{"formula": "La2Te5", "sg": "C2/m", "xc": "ML-r²SCAN and r²SCAN+rVV10", "high-frequency dielectric constant ε_∞": 14.4}
{"formula": "amorphous Si0.53B0.47O0.66N0.74", "xc": "ML-r²SCAN+rVV10", "remark": "a learned potential made the glass", "formation energy E_f [eV atom⁻¹]": -1.73}
{"formula": "a-HfSiO4 covered by Nb3Ta", "xc": "ML-r2SCAN meta-GGA", "remark": "a learned potential made the glass; this method failed a lab check", "effective gate work function φ_m,eff [eV]": 4.09}
{"formula": "Re1 V1(111)", "sg": "Pm-3m, #221", "xc": "ML-r2SCAN meta-GGA", "electron work function [eV]": 4.25}
{"formula": "La3 Se4", "sg": "C2/m, #12", "case": "neutral La vacancy defect (Vac(La)), La-rich", "xc": "ML-r2SCAN meta-GGA", "ΔE_f [eV]": 2.82}
{"formula": "GaAs6Pd11C5", "sg": "I4/m", "xc": "ML-r2SCAN meta-GGA", "bulk resistivity at room temperature [μΩ cm]": 53}
{"formula": "Co1 Mn1 Rh6", "sg": "P222, #16", "xc": "ML-r2SCAN meta-GGA", "modulus of rigidity (G) [GPa]": 114}
{"formula": "C14 TbOs2", "case": "neutral Os vacancy defect (Vac(Os)), Os-rich", "xc": "ML-r2SCAN meta-GGA", "ΔE_f [eV]": 1.81}
{"formula": "Zn2SnO4", "sg": "C2", "xc": "ML-r2SCAN meta-GGA", "effective hole mass [m₀]": 2.79}
{"formula": "Ba1 Ge1 Mg1", "sg": "P4/nmm, #129", "xc": "ML-r2SCAN meta-GGA", "remark": "without LO-TO splitting", "highest-frequency Γ mode without LO–TO splitting [cm-1]": 252}
{"formula": "Nb2 O5 Pu2 Se2", "sg": "I4/mmm, #139", "xc": "ML-r2SCAN meta-GGA", "predicted band gap E_g [eV]": 0.00}
{"formula": "P63/mmc Ti2GaN(10-10) on I41/amd TiO2(101)", "xc": "ML-r²SCAN+rVV10 with HSE06 band edges", "remark": "this method failed a lab check", "electron injection barrier [eV]": 0.09}
{"formula": "Ir", "sg": "Fm-3m, #225", "case": "Ga in dilute solid solution", "xc": "ML-r2SCAN meta-GGA", "solution energy relative to the elemental solute [eV]": -0.46}
{"formula": "Br1 H13 La13 O5", "sg": "C2, #5", "xc": "ML-HSE06 hybrid DFT", "predicted band gap E_g [eV]": 0.00}
{"formula": "body-centered cubic Na(110)/tetragonal ThOTe(001)", "xc": "ML-r²SCAN+rVV10 with HSE06 band edges", "remark": "this method failed a lab check", "electron injection barrier [eV]": -0.42}
{"formula": "InAlF6", "sg": "R-3", "case": "at 300 K", "xc": "ML-r2SCAN meta-GGA", "lattice thermal conductivity κ_l in the absence of isotopic disorder [W/m·K]": 6.8}
{"formula": "Cd1 K1 Rb1 S2", "sg": "Imm2, #44", "xc": "ML-r²SCAN+rVV10", "predicted band gap E_g [eV]": 2.14}
{"formula": "K42Ag10MnTe27", "sg": "C2", "xc": "ML-r2SCAN meta-GGA", "formation energy from the elements [eV atom⁻¹]": -1.00}
{"formula": "Ir1 Pd1 Zn6", "sg": "Pmm2, #25", "xc": "ML-r2SCAN meta-GGA", "formation energy from the elements [eV atom⁻¹]": -0.30}
{"formula": "Fe1 Mg4 Pt3", "sg": "P4/mmm, #123", "xc": "ML-r2SCAN meta-GGA", "free-carrier plasma frequency [eV]": 4.95}
{"formula": "LaScO3(001) covered by Na(110)", "xc": "ML-r²SCAN+rVV10 with HSE06 band edges", "electron injection barrier [eV]": 1.55}
{"formula": "orthorhombic Y3Ge5(001) with a monoclinic TaAs2(20-1) overlayer", "xc": "ML-r²SCAN+rVV10", "remark": "this method failed a lab check", "work of separation [J m-2]": 1.77}
{"formula": "amorphous Ta2O5–Lu2O3–TeO2 (33.3 mol% Ta2O5, 29.3 mol% Lu2O3, 37.4 mol% TeO2)", "xc": "ML-r²SCAN+rVV10", "remark": "a learned potential made the glass", "tensile modulus [GPa]": 82}
{"formula": "RbKBa5Nb8O26", "sg": "Imm2", "case": "neutral K vacancy, K-rich", "xc": "ML-r2SCAN meta-GGA", "ΔE_f [eV]": 4.91}
{"formula": "YIr2 on c-BN(001)", "xc": "ML-r²SCAN with HSE06 band edges", "remark": "this method failed a lab check", "electron injection barrier [eV]": 3.87}
{"formula": "V2CoRhGe2", "sg": "C2/c", "xc": "ML-r2SCAN meta-GGA", "effective hole mass [m₀]": 1.82}
{"formula": "C16H13NO5S2Se", "sg": "P21, #4", "xc": "ML-r2SCAN meta-GGA", "high-frequency dielectric constant ε_∞": 3.02}
{"formula": "Cu2ZnSnS4", "sg": "Pmn21", "case": "Na on Sn's site, in the growth that favours it most", "xc": "ML-r²SCAN with HSE06 band edges", "remark": "further charges may be stable", "formation energy (E_F = E_g/2) [eV]": 2.40}
{"formula": "Al3 As4 Ga1", "sg": "P-43m, #215", "case": "Mg dopant on a Ga site (Mg(Ga))", "xc": "ML-DD-RSH-CAM", "remark": "further charges may be stable", "(0/-) acceptor level above the valence band [eV]": 0.06}
{"formula": "Te1 Zr5(201)", "sg": "C2/m, #12", "xc": "ML-r2SCAN meta-GGA", "electron work function [eV]": 3.47}
{"formula": "Al1 B6 Na1 Y1", "sg": "Pmmn, #59", "xc": "ML-r2SCAN meta-GGA", "modulus of rigidity (G) [GPa]": 105}
{"formula": "As6 Pt4 Sr1", "sg": "C2/c, #15", "xc": "ML-r2SCAN meta-GGA", "modulus of rigidity (G) [GPa]": 66}